Estimates, from a fitted model

ML-estimated formation enthalpy [eV/atom]
NaAs = -0.40
NaRb2I3 [R-3] = -1.6
TmMg5F [P4/mmm] = -0.69
Lu5Mg24 = -0.04
Gd4As3 = -1.4
GeO = -1.4
Cl6F6 = -0.50
Ag2RbSe2 = -0.57
Ir4FeGd = -0.41
Pd2Si3 = -0.39
VSmS4 = -1.4
Co2CrGe = -0.22
InH9Pd4C5 = -0.03
PbEu4 = -0.46
Al4Fe2Te5O18 = -2.0
Ag5Co3LuY3 = -0.23
SnAl3F11 = -3.5
Hg2Cd3K2Sb4 = -0.26
Fe2Cd3Mn = 0.08
FeI3 = -0.30
Ca3BaSb2O = -1.8
Ce0.7Nd0.3O1.9 = -3.8
Cs3SiSe3 = -1.3
MgO2 = -2.1